{"compound": "film of chalcopyrite CaGeN2(001) on pyrochlore La2Sn2O7(100)", "method": "ML-r2SCAN+rVV10 with HSE06 band edges", "valence band offset (CaGeN2 relative to La2Sn2O7) [eV]": 1.86}
{"compound": "Fd-3m ZnGa2O4(111) on R-3m RbSmS2(10-14)", "method": "ML-r2SCAN+rVV10 with HSE06 band edges", "remark": "4f levels left out", "valence band offset (ZnGa2O4 relative to RbSmS2) [eV]": -1.57}